| formula | symmetry | method | remark | result |
|---|---|---|---|---|
| trigonal HfNb₇Mo₄ | No. 164 | ML-r²SCAN | - | intrinsic resistivity at 300 K 22.7 μΩ cm |
| monoclinic Bi₄LaAs₅ | No. 12 | ML-r2SCAN+rVV10 | without LO-TO splitting | highest-frequency Γ mode without LO–TO splitting 178 cm^-1 |
| O in Pd at 850 K | - | ML-r²SCAN | - | Gibbs free energy of grain boundary segregation -0.50 eV |
| monoclinic cesium cadmium orthophosphate | No. 4 | ML-r²SCAN | - | static k value 7.1 |
| PtCoO₂(0001) contact on BeO(0001)B, fit 3 | - | ML-r2SCAN+rVV10 with HSE06 band edges | this method failed a lab check | Φ_Bn 5.01 eV |
| monoclinic Al₃NTe₃ | No. 12 | ML-r2SCAN+rVV10 | - | effective mass (holes) 0.58 m0 |
| V/Ge(110) | - | ML-r2SCAN with HSE06 band edges | this method failed a lab check | Φ_Bn 0.58 eV |
| tetragonal Sr₁₀GeRu₄O₂₀ | No. 87 | ML-r²SCAN | - | bulk modulus K 142 GPa |